Estimated by a model fitted to DFT

According to surrogate HSE06, diffusion of interstitial Al in bixbyite indium oxide (Ia$\bar{3}$) (1+ charge state) has a migration barrier of 1.37 eV.

According to ML-HSE06, a P–Cr defect pair (P$_{Zr}$–Cr$_{i}$) in monoclinic zirconia (remark: shallow levels aren't counted) has a transition level ε(-/2-) measured from the VBM of 4.62 eV.